Estimates, from a fitted model

# ML-estimated band gap [electron volts]; ML-estimated incompressibility [GPa]; ML-estimated linear thermal expansivity [10⁻⁶/K]; ML-estimated high-frequency dielectric constant
Ga10Ba8B12O41 | 4.59 73 12 2.94
GaSn3LiSe8 | 1.68 29 12 7.1
CuIn0.96Fe0.04Te2 | 1.00 42 9 10.0
Zn0.63Ga0.1P0.37S0.9 | 2.50 57 9 6.4
NaGaS2 | 3.55 36 16 4.25
AlBiBa2Se5 | 1.87 41 14 6.6
Mn3Cd2S2O6 | 2.76 80 8 4.04
Cs2SnAs2O6 | 3.74 37 22 3.27